{"formula": "ZnTl2TiO6", "sg": "R3", "xc": "ML-r2SCAN+rVV10", "magnetic moment [μB per atom]": 0.000}